Surrogate-model predictions

{"formula": "monoclinic HfO2", "case": "Ti on Hf's site next to W on Hf's site", "xc": "ML-predicted HSE06", "reaction energy gain for Ti_Hf(-1) + W_Hf(0) → Ti_Hf–W_Hf(-1) [eV]": 0.04}